Surrogate-model predictions for real and hypothetical materials:

Ni4TiGeO8 (space group F-43m, no. 216)
functional: ML-DFT-HSE06
formation energy: -1.85 eV per atom

PbSi2O6 (space group P321, no. 150)
functional: ML-DFT-r2SCAN
bulk modulus: 172 GPa